Rough figures, taken from calculations and perturbed at random.

Note on the O_S–O_S complex in 2H-MoS₂: E(d = 4.44 Å) − E(nearest pair) for q = 0 (lowest found) with approximate r²SCAN is about 0.2 eV.
The approximate r²SCAN data give the E(d = 4.21 Å) − E(nearest pair) for q = -1 (lowest found) for the F_O–C_O complex in orthorhombic HfO₂ (Pca2₁) as about 0.04 eV.
System: the Ge_Al–C_N complex in wurtzite AlN (P6₃mc); functional: approximate r²SCAN; E(d = 3.64 Å) − E(nearest pair) for q = 0 (lowest found): about 0.95 eV.
Method: approximate r²SCAN; property: E(d = 5.67 Å) − E(nearest pair) for q = +2 (lowest found); structure: the Cl_Se–Cl_Se complex in zinc-blende ZnSe; value: about -0.05 eV.
Method: approximate r²SCAN; property: E(d = 4.37 Å) − E(nearest pair) for q = -2 (lowest found); structure: the Zn_Al–Ca_Al complex in wurtzite AlN; value: -0.29 eV.
Method: approximate r²SCAN; property: E(d = 4.81 Å) − E(nearest pair) for q = -1 (lowest found); structure: Mo on W's site next to P on Se's site in 2H-WSe2 (P63/mmc); value: about -0.09 eV.
For the N_Se–Al_Zn complex in zinc-blende ZnSe (F-43m), we find the approximate r²SCAN E(d = 4.7 Å) − E(nearest pair) for q = 0 (lowest found) to be 0.96 eV.
Going by approximate r²SCAN, the E(d = 4.41 Å) − E(nearest pair) for q = 0 (lowest found) for the Va_Sn–Va_O complex in α-SnO should be 0.5 eV.
Within approximate r²SCAN, the E(d = 4.63 Å) − E(nearest pair) for q = -3 (lowest found) for Ca on Zr's site next to N on O's site in monoclinic ZrO2 (P21/c) comes to -0.3 eV.
Here the E(d = 4.74 Å) − E(nearest pair) for q = +1 (lowest found) for the O_S–Cl_S complex in 2H-WS₂ (P6₃/mmc) is given by approximate r²SCAN as -0.08 eV.
The approximate r²SCAN data give the E(d = 4.37 Å) − E(nearest pair) for q = -1 (lowest found) for Be on Al's site next to Y on Al's site in wurtzite AlN (P63mc) as about 0.05 eV.
For the Nb_Zr–F_O complex in monoclinic ZrO₂, we find the approximate r²SCAN E(d = 3.61 Å) − E(nearest pair) for q = +2 (lowest found) to be about -0.40 eV.
For the E(d = 4.33 Å) − E(nearest pair) for q = 0 (lowest found) of N on O's site next to Si on Al's site in alpha-Al2O3 (R-3c), approximate r²SCAN yields about 0.86 eV.
The entry for the C_N–Al_Ga complex in wurtzite GaN (P6₃mc) records the approximate r²SCAN E(d = 3.74 Å) − E(nearest pair) for q = -1 (lowest found) as about -0.51 eV.
[approximate r²SCAN] The E(d = 4.51 Å) − E(nearest pair) for q = -1 (lowest found) for the N_O–Al_Y complex in C-type Y₂O₃ is about 0.29 eV.
